Estimated by a model fitted to DFT

hexagonal Ti₂AlC(0001)/rhombohedral indium monoselenide (0001) by ML-r2SCAN+rVV10 (remark: this method failed a lab check: work of separation) => interfacial work of separation 2.4 J/m2
cubic germanium telluride (111)/rhombohedral yttrium oxyfluoride (0001) by ML-r2SCAN+rVV10 => interfacial work of separation 0.2 J/m2
lead(001) on a vanadium disilicide (0001) substrate by ML-r2SCAN+rVV10 (remark: this method has passed no lab check, and failed one on pairs that react) => interfacial work of separation 1.4 J/m2
tetragonal tungsten disilicide (001)/orthorhombic CaTi₂O₄(001) by ML-r2SCAN+rVV10 => interfacial work of separation 2.2 J/m2
cubic iron rhodium (111)/body-centered cubic sodium(110) by ML-r2SCAN+rVV10 => interfacial work of separation 1.7 J/m2
NaCl-type mercury polonide (110)/hexagonal Mn₅Ge₃(101̄0) by ML-r2SCAN+rVV10 => interfacial work of separation 1.5 J/m2
H-phase Ti₂AlN(0001)/tetragonal potassium tetrachloropalladate(II) (100) by ML-r2SCAN+rVV10 (remark: this method failed a lab check: work of separation) => interfacial work of separation 2.5 J/m2
cubic yttrium nitride (100)/orthorhombic potassium cuprate(III) (010) by ML-r2SCAN+rVV10 => interfacial work of separation 0.6 J/m2
hexagonal tantalum disilicide (0001)/monoclinic tantalum pentoxide (100) by ML-r2SCAN+rVV10 (remark: this method failed a lab check: work of separation) => interfacial work of separation 1.7 J/m2
delafossite PtCoO₂(0001)/tetragonal barium peroxide (110) by ML-r2SCAN+rVV10 (remark: this method failed a lab check: work of separation) => interfacial work of separation 1.9 J/m2
orthorhombic LaRh(010)/cubic SrHg(111) by ML-r2SCAN+rVV10 => interfacial work of separation 1.3 J/m2
hexagonal tungsten mononitride (0001)/tetragonal Na₂HgO₂(001) by ML-r2SCAN+rVV10 (remark: this method failed a lab check: work of separation) => interfacial work of separation 1 J/m2
Pm-3m TmIn3(110) on Pm-3m Sc3InN(110) by ML-r2SCAN+rVV10 => interfacial work of separation 2.5 J/m2
cubic MgAg(110)/hexagonal zirconium diboride (101̄1) by ML-r2SCAN+rVV10 => interfacial work of separation 2.4 J/m2
hexagonal tantalum diboride (0001)/rhombohedral boron subphosphide (011̄2) by ML-r2SCAN+rVV10 (remark: this method failed a lab check: work of separation) => interfacial work of separation 4.9 J/m2
magnesium(0001) on a ruthenium monosilicide (110) substrate by ML-r2SCAN+rVV10 (remark: this method has passed no lab check, and failed one on pairs that react) => interfacial work of separation 2.3 J/m2